* amorphous Zr77Mg23 oxynitride with 58% N: ML-r2SCAN meta-GGA (remark: a learned potential made the glass) low-frequency dielectric constant 26.5
* amorphous Sn39Ba33Zr23In5 oxide: ML-r2SCAN meta-GGA (remark: a learned potential made the glass) low-frequency dielectric constant 15.2
* a-Si9Te91: ML-r2SCAN meta-GGA (remark: a learned potential made the glass) low-frequency dielectric constant 30.3
* amorphous 93.6MgO–6.4P2O5 (mol%): ML-r2SCAN meta-GGA (remark: a learned potential made the glass) low-frequency dielectric constant 9.2
* amorphous 48.1La2O3–37MgO–14.8BaO (mol%): ML-r2SCAN meta-GGA (remark: a learned potential made the glass) low-frequency dielectric constant 22.6
* amorphous 90GeO2–10HfO2 (mol%): ML-r2SCAN meta-GGA (remark: a learned potential made the glass) low-frequency dielectric constant 6.59
* amorphous 26.6B2O3–38ZrO2–35.4TiO2 (mol%): ML-r2SCAN meta-GGA (remark: a learned potential made the glass) low-frequency dielectric constant 14.6
* a-Si0.52B0.48O0.704N0.704: ML-r2SCAN meta-GGA (remark: a learned potential made the glass) low-frequency dielectric constant 5.11
* amorphous Ti67S33 oxide: ML-r2SCAN meta-GGA (remark: a learned potential made the glass) low-frequency dielectric constant 17.4
* a-Hf0.52Al0.4Zr0.08O1.075N0.483: ML-r2SCAN meta-GGA (remark: a learned potential made the glass) low-frequency dielectric constant 17.9
* amorphous 42.9Ta2O5–37.1HfO2–20ZrO2 (mol%): ML-r2SCAN meta-GGA (remark: a learned potential made the glass) low-frequency dielectric constant 19.1
* amorphous 62CaO–26.6La2O3–11.4ZrO2 (mol%): ML-r2SCAN meta-GGA (remark: a learned potential made the glass) low-frequency dielectric constant 20.4